Estimated by a model fitted to DFT

Q: What does estimated HSE06 give for an interstitial O atom directly beside an interstitial Fe atom in monoclinic ZrO2?
A: The binding energy (positive if they attract) (Fermi level at the conduction band's bottom) is 0.09 eV.

Task: estimate the ML-HSE06 result for the Ta_Hf substitutional defect immediately neighbouring the B-on-Hf substitution in monoclinic HfO2.
Answer: complex binding energy with E_F at the conduction band's bottom 0.02 eV

Task: estimate the ML-predicted HSE06 result for Pd on C's site next to interstitial O in 4H-SiC in P63mc.
Answer: complex binding energy, Pd_C(0) + O_i(0) → Pd_C–O_i(0) 1.36 eV

Q: What does estimated HSE06 give for a Ni interstitial beside Si in place of one Al atom in α-Al2O3 (remark: shallow levels aren't counted)?
A: The energy of the +2/+1 transition below the conduction band bottom is 4.36 eV.

Task: estimate the ML-predicted HSE06 result for a F_N substitution paired with Re on the Ga site in wurtzite GaN.
Answer: energy lowering upon pairing, F_N(0) + Re_Ga(0) → F_N–Re_Ga(0) 1.19 eV

Q: What does ML-estimated HSE06 give for Ge in place of one Si atom paired with a Pd_Si substitution in diamond cubic Si in Fd-3m?
A: The binding energy (Fermi level at mid-gap) is 0.1 eV.